ML estimates for possibly hypothetical materials (not first-principles results)

When a (100)-oriented surface of monoclinic Ni3B4O9 (space group C2/m, no. 12) is calculated with ML-r²SCAN, the surface formation energy is 0.59 J m-2.
When monolayer MoS2/ZrC(100) is calculated with ML-r2SCAN+rVV10 with HSE06 band edges (remark: this method failed a lab check), the n-type SBH is 0.17 eV.
We ran ML-r²SCAN on monoclinic Gd2MgSnO6 (space group P2_1/c, no. 14) and found that its rigidity modulus is 84 GPa.
When Ti2VMo2 (space group I4/mmm) is calculated with ML-GGA-PBEsol, the ΔEf is -0.05 eV per atom.
We ran ML-r2SCAN+rVV10 with HSE06 band edges on monolayer α-In2Se3 (octahedral In down)/Td-MoTe2 (remark: this method failed a lab check) and found that its n-type SBH is -0.18 eV.
We ran ML-r²SCAN on Ca2InGaSe5 (space group Cmc21) and found that its incompressibility is 42.5 GPa.
We ran ML-r2SCAN+rVV10 with HSE06 band edges on Bi2Te3(0001) (R-3m) on Ca3BN3(110) (P4/mmm) and found that its hole barrier from Bi2Te3 into Ca3BN3 is -0.88 eV.
When Tl(0001) on Mo5Si3(101) (W5Si3 structure) is calculated with ML-r2SCAN+rVV10 (remark: this method failed a lab check), the interface separation energy is 1.74 J m-2.
When a (011)-oriented surface of orthorhombic NiLa2O4 (space group Imma, no. 74) (from the bulk band edges) is calculated with ML-r2SCAN+U, the VBM depth below vacuum is 3.39 eV.
When rhombohedral CrV6Sb3O24 (space group R3, no. 146) is calculated with ML-r2SCAN+U, the ΔEf is -2.13 eV per atom.
When orthorhombic C2H8CdCl2N4S2 (space group Pmn2_1, no. 31) is calculated with ML-HSE, the estimated band-gap energy is 4.65 eV.
We ran ML-r2SCAN+rVV10 on the (010) surface of P2Te3 (space group P21/c) and found that its VBM depth below vacuum is 4.98 eV.
When amorphous As58S34Se8 is calculated with ML-HSE (remark: a learned potential made the glass), the estimated electronic gap not counting tail states is 2.20 eV.
When a Mg-for-O substitution in orthorhombic ordered Sr0.75Ca0.25O (space group Cmmm, no. 65) is calculated with ML-HSE (remark: further charges may be stable), the (+/0) defect level above the top of the valence band is 3.98 eV.
We ran ML-DD-RSH-CAM on a Tl antisite on the Y site in orthorhombic YTlO3 (space group Pnma, no. 62) (remark: further charges may be stable) and found that its (+/0) defect level above the top of the valence band is 0.98 eV.
We ran ML-r²SCAN on the a-SiO2/a-HfO2 interface with Sn–B oxide interlayer (cation ratio 75:25) (remark: a learned potential made the glass; this method failed a lab check; the HfO2 is largely crystalline) and found that its Vt shift is -0.041 V.